Formula & Space group & Case & Theory & Median MFP of heat-carrying phonons [nm] \\
\hline
orthorhombic ScOCl (scandium oxychloride) & #59 & at T = 300 K & ML-r2SCAN+rVV10 & 16 \\
BaNa3Tl3O12 & P1 & at 300 K & ML-r2SCAN & 12 \\
tetragonal Ag1 Ge1 In1 Te4 & #82 & at T = 300 K & ML-r2SCAN+rVV10 & 55 \\
monoclinic Al1 Ga1 K4 Sn8 Tl2 & #6 & at T = 300 K & ML-r2SCAN & 19 \\
Zn2MnGeO6 & R3 & at 300 K & ML-r2SCAN+U & 68 \\
monoclinic Cl8 F4 Sb2 Sr1 & #5 & at T = 300 K & ML-r2SCAN+rVV10 & 7 \\
monoclinic Cs6 Mn1 O6 Os1 & #4 & at T = 300 K & ML-r2SCAN+U & 9 \\
hexagonal O2 Pd1 Sn1 & #194 & at T = 300 K & ML-r2SCAN & 82 \\